Surrogate-model predictions for possibly hypothetical materials (not first-principles results):

compound	theory	remark	separation work [J m-2]
film of AuSn₄ (010) on InSb (110)	ML-r²SCAN+rVV10	this method failed a lab check	0.68
film of PaN (111) on Gd₂BiO₂ (101)	ML-r²SCAN+rVV10	this method failed a lab check	2.19
film of KLaTe₂ (10-14) on NiSi₃P₄ (102)	ML-r²SCAN+rVV10	this method failed a lab check	0.60
film of K₂Se₃ (110) on Ge (100)	ML-r²SCAN+rVV10	this method failed a lab check	0.75
P-3m1 Pr2O2S(01-11) on Cmcm Ta3N5(110)	ML-r²SCAN+rVV10	this method failed a lab check	1.21
film of GaGeTe (0001) on tetragonal ZrO₂ (101)	ML-r²SCAN+rVV10	this method failed a lab check	0.33
film of Pd₄S (100) on Al (111)	ML-r²SCAN+rVV10	this method failed a lab check	4.44
film of TaP (001) on bcc W (100), fit 3	ML-r²SCAN+rVV10	this method failed a lab check	5.82